Machine-learning estimates for possibly hypothetical materials (not calculations).

| Compound | Functional | Remark | Valence offset (film less substrate) [eV] |
|---|---|---|---|
| Ag₂GeO₃(010) on Al₅C₃N(0001) | ML-r²SCAN+rVV10 with HSE06 band edges | - | -0.6 |
| InGa₃N₄(010) [wurtzite (11-20)] on BiOF(001) | ML-r²SCAN+rVV10 with HSE06 band edges | - | 2.1 |
| C2/c SrGeO3(10-1) on Fd-3m Si(100) | ML-r²SCAN+rVV10 with HSE06 band edges | - | -4.0 |
| Cu₂ZnSiS₄(110) on Ag₃AsS₄(010) | ML-r²SCAN+rVV10 with HSE06 band edges | - | 0.5 |
| ZrS₂(0001) on HoAuSn(110) | ML-r²SCAN+rVV10 with HSE06 band edges | 4f levels left out | -1.3 |
| Ima2 Ba2In2O5(100) on Fd-3m Si(100) | ML-r²SCAN+rVV10 with HSE06 band edges | - | -1.1 |
| Na₂Se(111) on WS₂(0001) | ML-r²SCAN+rVV10 with HSE06 band edges | - | 0.5 |
| Si(100) on AlGaAs₂(112) [zincblende (110)] | ML-r²SCAN+rVV10 with HSE06 band edges | - | 0.3 |
| Fm-3m CaS(100) on Cmc21 Si2N2O(110) | ML-r²SCAN+rVV10 with HSE06 band edges | - | 0.7 |
| DyNiSb(100) on LaScO₃(001), coincidence cell 2 | ML-r²SCAN+rVV10 with HSE06 band edges | 4f levels left out | 3.7 |
| Ag₂SiO₃(011) on RbTmO₂(101̄4) | ML-r²SCAN+rVV10 with HSE06 band edges | 4f levels left out | 0.0 |
| Sb₂Te₂Se(0001) on BaTe₃(001) | ML-r²SCAN+rVV10 with HSE06 band edges | - | 1.3 |
| Zr₃GeO₈(001) on ZnSe(100) | ML-r²SCAN+rVV10 with HSE06 band edges | - | -3.5 |
| TiO₂(100) [P4₂/mnm] on RuSi(110), coincidence cell 3 | ML-r²SCAN+rVV10 with HSE06 band edges | - | -2.7 |
| Zn₂SnO₄(010) [spinel (110)] on AlInP₂(100) [zincblende (110)] | ML-r²SCAN+rVV10 with HSE06 band edges | - | -1.8 |
| ZnGa₂Te₄(100) on CdSnAs₂(110), coincidence cell 4 | ML-r²SCAN+rVV10 with HSE06 band edges | - | -0.3 |
| Imm2 SrSi6N8(010) on Pbcm PbO(100) | ML-r²SCAN+rVV10 with HSE06 band edges | - | -0.9 |
| Pm-3m CsHgF3(100) on Pnnm InS(010) | ML-r²SCAN+rVV10 with HSE06 band edges | - | -1.5 |
| La₂SiO₅(010) on monoclinic BiVO₄(010) | ML-r²SCAN+rVV10 with HSE06 band edges | - | -0.1 |
| cubic GeTe(100) on ZnIn₂Te₄(100) | ML-r²SCAN+rVV10 with HSE06 band edges | - | 1.1 |
| SnO(001) on LaVO₄(010) | ML-r²SCAN+rVV10 with HSE06 band edges | - | 3.8 |
| Mg₂NF(001) on TiNiSn(110), coincidence cell 2 | ML-r²SCAN+rVV10 with HSE06 band edges | - | -1.8 |
| SrSb₂O₆(101̄1) on InAs(110) | ML-r²SCAN+rVV10 with HSE06 band edges | - | -3.4 |
| KBr(100) on WSe₂(0001) | ML-r²SCAN+rVV10 with HSE06 band edges | - | -1.6 |